formula; symmetry; functional; incompressibility [GPa]
rhombohedral SrCaCdAsP; R3m, No. 160; ML-r2SCAN+rVV10; 53